Rough figures, taken from calculations and perturbed at random

* monoclinic HfO2, Sr substituting for Hf directly beside N substituting for O: approximate HSE06 (remark: the host may rearrange around N_O(+3); the host may rearrange around Sr_Hf(0)) defect-pair binding energy for N_O(+3) + Sr_Hf(0) → N_O–Sr_Hf(+3) 2.68 eV
* theta-Al2O3 (space group C2/m), nitrogen substituting for oxygen: approximate HSE06 charge transition level (0/-1) below the conduction band minimum 4.15 eV
* c-In2O3, Ti in place of one In atom beside substitutional Mg on the In sublattice: approximate HSE06 pair binding energy (Mg_In(0) + Ti_In(+1) → Mg_In–Ti_In(+1)) -0.05 eV
* 4H-SiC, Cl_C-Sc_Si pair: approximate HSE06 complex binding energy for total charge +1 2.27 eV
* zinc-blende BAs, vacancy of As next to interstitial H: approximate HSE06 (remark: v_As–H_i(0) can rearrange into a lower defect; v_As–H_i(-1) can rearrange into a lower defect; v_As–H_i can rearrange into a lower defect) energy of the 0/-1 transition above the valence band top 0.71 eV
* wurtzite GaN (space group P63mc), first-neighbour pair formed by Sn occupying one Ga site and the C_N substitutional defect: approximate HSE06 (remark: the host may rearrange around C_N(+3)) pair binding energy for a Fermi level at the valence band's top -0.09 eV
* bulk hexagonal BN, complex of substitutional Al on the B sublattice and N at a B site: approximate HSE06 (remark: some electrons of Al_B–N_B(-2) may be the host's own; the host may rearrange around Al_B–N_B(-2)) thermodynamic 0/-2 level above the valence band 4.95 eV
* wurtzite AlN, substitutional lithium on the aluminum sublattice: approximate HSE06 thermodynamic -1/-2 level above the valence band 2.16 eV